- monocalcium silicate [C2/c, No. 15], F incorporated on the O sublattice (F(O)), at the chemical potential limit most favorable to the defect: ML-r2SCAN with HSE06 band edges (remark: further charges may be stable) formation energy with Fermi level in mid gap 0.32 eV
- K6CoSe4 [P63mc]: ML-r2SCAN+rVV10 electron effective mass 3.4 electron masses
- K4RbNa3Ta8O24 [R3m, No. 160]: ML-r²SCAN electronic permittivity 4.67
- (110)-oriented Co2SeRh surface [Fm-3m, No. 225]: ML-r²SCAN adsorption energy of NH3 by r2SCAN -0.86 eV
- (302)-oriented ScMg3Ag surface [Pnma, No. 62]: ML-r2SCAN+rVV10 surface energy 1.12 J/m²
- β-BeO2H2(011) on top of rhombohedral Cs2O(0001): ML-r2SCAN+rVV10 with HSE06 band edges valence offset (film less substrate) -6.03 eV
- a-Nb0.49Bi0.28Si0.23O2.105: ML-r2SCAN+rVV10 (remark: a learned potential made the glass) formation energy -2.55 eV/atom
- V3As4 [P2_1/m, No. 11]: ML-HSE06 predicted band gap 0.00 eV
- rhombohedral CsICl2(01-12) on top of cubic InP(111)B: ML-r2SCAN+rVV10 with HSE06 band edges valence offset (film less substrate) -1.18 eV
- dibarium magnesium disilicate [C2/c, No. 15], N incorporated on the O sublattice (N(O)): ML-HSE06 (remark: further charges may be stable) transition level above valence band (+1/0) 0.86 eV
- hexagonal BaAgSb(10-10) with a hexagonal Pd2Si(11-21) overlayer: ML-r2SCAN+rVV10 with HSE06 band edges (remark: this method failed a lab check) electron barrier 0.58 eV
- La6Zn3Fe6Si2P [P4mm, No. 99]: ML-r²SCAN shear modulus 26.8 GPa
- Cu2Te2Se5 [P4_2/mmc, No. 131]: ML-r2SCAN+U shear modulus 11.8 GPa
- CaInSe2Cl [P3m1, No. 156]: ML-HSE06 predicted band gap 1.86 eV
- Ca3Cu4Ge4 [C2/m]: ML-r²SCAN formation energy -0.45 eV per atom
- Zn0.875Mg0.125Se0.6875Te0.3125/InP heterojunction, strained to InP (110): ML-HSE06 with spin–orbit coupling (remark: this method failed a lab check) hole barrier from the first layer into the second -0.12 eV